Throughout this document, values are a machine-learned model's estimates of what the named functional would produce, not calculations or measurements. Some random noise has been added.

In this work, the capture energy (drop in energy on adding one neutral interstitial to the neutral cluster) for an extra Ni atom between lattice sites trapped by the vacancy-centred BV cluster in Si at the ML-predicted HSE06 level is about 4.0 eV.
For the 1NN complex of Be substituting for Si with the Mg_Si substitutional defect in silicon, we find the ML-predicted HSE06 binding energy (separated minus paired, all defects neutral) to be 1.18 eV.
Evaluating the defect-pair binding energy (all species neutral, positive for attraction) for a pair of adjacent defects in silicon comprising Bi at a site normally held by Si and Br at a site normally held by Si with ML-predicted HSE06 gives 1.6 eV.
Within ML-predicted HSE06, the neutral-state binding energy for Hf on the Ge sublattice as a nearest neighbour of Se occupying one Ge site in SiGe, ordered as zinc blende (the real alloy is random) comes to 0.46 eV.
Density functional theory with ML-predicted HSE06 puts the attachment energy (one extra neutral interstitial joining a neutral cluster, positive if bound) for silicon containing one vanadium atom in an interstitial position attached to a cluster of four C substituted next to a vacancy at 2.6 eV.
As for Ge containing one N atom in an interstitial position attached to the vacancy-dopant cluster Ga4V (remark: all defects neutral), the incremental interstitial binding energy with ML-predicted HSE06 comes out at 5.1 eV.
Modelling an extra H atom between lattice sites held at a dopant-vacancy complex of composition Bi3V in Ge (Fd-3m) with ML-predicted HSE06, one finds that the capture energy (drop in energy on adding one neutral interstitial to the neutral cluster) is 1.9 eV.
In the case of H at a site normally held by Si directly beside interstitial Fe in Si, the pair binding energy (energy of the isolated neutral defects minus that of the neutral pair) from ML-predicted HSE06 is 3.0 eV.
In ML-predicted HSE06, the neutral complex binding energy associated with the nearest-neighbour configuration of one N atom in place of a host Ge atom and a vacant Si site in SiGe, ordered as zinc blende (the real alloy is random) is about 2.4 eV.
The value we adopt for the ML-predicted HSE06 defect binding energy (pair and separate parts all uncharged, positive means bound) of the nearest-neighbour configuration of interstitial vanadium and Ca on the Si sublattice in SiGe is about 2.43 eV.
For a single Zn interstitial added to a monovacancy with four B substituted in its first shell in silicon, we find the ML-predicted HSE06 trapping energy (energy released when the neutral cluster binds one more neutral interstitial) to be 3.84 eV.
